Machine-learning estimates, not calculations

Crystal; Space group; Case; Functional; Result
alpha-aluminium oxide; No. 167; Zr_Al–Cuᵢ; surrogate HSE06; E_b (positive = bound) for Fermi level at the conduction band minimum 1.29 eV
monoclinic hafnium dioxide; -; Cu_Hf–Oᵢ; ML-estimated HSE06; E_b (positive = bound) for Cu_Hf[0] + Oᵢ[+] ⇌ (Cu_Hf-Oᵢ)[+] 1.68 eV
4H-SiC; P63mc; Ga on Si's site next to Ge on C's site; ML-HSE06; E_b (positive = bound) for Ga_Si[−] + Ge_C[+] ⇌ (Ga_Si-Ge_C)[0] 0.79 eV
silicon (Si); -; Ag_Si–Liᵢ; ML-HSE06; E_b (positive = bound) for Ag_Si[2−] + Liᵢ[+] + e⁻ ⇌ (Ag_Si-Liᵢ)[2−] 1.22 eV
gallium(III) nitride (GaN); -; In_Ga–Na_Ga; surrogate HSE06; E_b (positive = bound) for In_Ga[0] + Na_Ga[2−] ⇌ (In_Ga-Na_Ga)[2−] -0.06 eV
alpha-quartz silicon dioxide; -; Ga_Si–Te_O; ML-HSE06; E_b (positive = bound) for Fermi level in the middle of the gap 0.63 eV
diamond-cubic Ge; Fd-3m; Cl on Ge's site next to interstitial Fe; estimated HSE06; E_b (positive = bound) for Cl_Ge[+] + Feᵢ[0] ⇌ (Cl_Ge-Feᵢ)[+] 0.99 eV
wurtzite ZnO; P63mc; Sb on Zn's site next to interstitial Zn; ML-estimated HSE06; E_b (positive = bound) for neutral defects 0.16 eV